Predictions of a model fitted to DFT for materials that may not exist

Ba3Ta2BeAl16O32 (space group C2/m)
functional: ML-r2SCAN
electron effective mass: 3 m_0

Na2MgHfO4 (space group P2/m)
functional: ML-r2SCAN
electron effective mass: 0.7 m_0

C15H30O4 (space group P-1)
functional: ML-r2SCAN
electron effective mass: 6 m_0

Bi11VO24 (space group Pmm2)
functional: ML-r2SCAN+U
electron effective mass: 1.2 m_0

RbNaTlSb (space group R3m)
functional: ML-r2SCAN+rVV10
electron effective mass: 0.4 m_0

K3NdV2O8 (space group P-3m1)
functional: ML-r2SCAN
electron effective mass: 1.8 m_0

Zr4Te3SeS4 (space group P2_1/m)
functional: ML-r2SCAN+rVV10
electron effective mass: 0.7 m_0

C22H15ClN2 (space group P-1)
functional: ML-r2SCAN+rVV10
electron effective mass: 6 m_0